Machine-learning estimates, not calculations

surrogate HSE06 gives the complex formed by a vanadium interstitial defect and Y at the Zr position in zircon (ZrSiO4) a pair binding energy ((Y_Zr-vanadium_i)• from Y_Zr′ + vanadium_i••, energy cost of separating the pair) of 1.01 eV.

ML-HSE06 gives the H interstitial immediately neighbouring the C_i defect in anatase TiO2 a binding energy associated with C_i(+2) + H_i(+1) → C_i–H_i(+3) of 0.23 eV.

ML-HSE06 gives the Al_Hf-Na_i complex in hafnon, HfSiO4 an energy released by the reaction Al_Hf(0) + Na_i(+1) → Al_Hf–Na_i(+1) of 0.67 eV.

surrogate HSE06 predicts that Hf on Si's site next to Y on Si's site in quartz (SiO2) (space group P3221) has a complex binding energy with E_F at the valence band's top of 0.6 eV.

ML-estimated HSE06 predicts that substitutional strontium on the aluminum sublattice next to zinc in place of one aluminum atom in α-Al2O3 (space group R-3c) has a pair binding energy (Sr_Al(+1) + Zn_Al(0) → Sr_Al–Zn_Al(+1)) of 0.75 eV.

ML-HSE06 gives one Ga atom in place of a host Al atom as a nearest neighbour of I on the N sublattice in wurtzite AlN a binding energy for Ga_Al(0) + I_N(+2) → Ga_Al–I_N(+2) of 0.16 eV.

ML-estimated HSE06 gives the nearest-neighbour pair of one Te atom in place of a host O atom and one Ta atom in place of a host Be atom in wurtzite BeO a complex binding energy for total charge -3 of 1.67 eV.

surrogate HSE06 gives the C_N substitutional defect and the C_N substitutional defect side by side in β-Si3N4 a stabilization energy of the pair in C_N(0) + C_N(0) → C_N–C_N(0) of 0.83 eV.

ML-estimated HSE06 gives W on Hf's site next to W on Hf's site in monoclinic HfO2 an energy released by the reaction W_Hf(0) + W_Hf(0) → W_Hf–W_Hf(0) of 0.17 eV.

estimated HSE06 gives a P_Si substitution beside Cu at a Si site in Si2N2O (space group Cmc21) a pair binding energy at total charge 0 of 1.31 eV.

surrogate HSE06 gives the 1NN complex of a single F interstitial with a vacancy left by a missing N atom in hexagonal GaN a neutral binding energy of 4.13 eV.

estimated HSE06 predicts that the nearest-neighbour configuration of one N atom in place of a host O atom and the K_Zn substitutional defect in wurtzite ZnO has a binding energy evaluated at the conduction band's bottom of -0.85 eV.